Estimates for ideal, clean interfaces

Pt (110) covered by Nb2Se (100) by estimated r2SCAN+rVV10 => work of separation 3.32 J/m²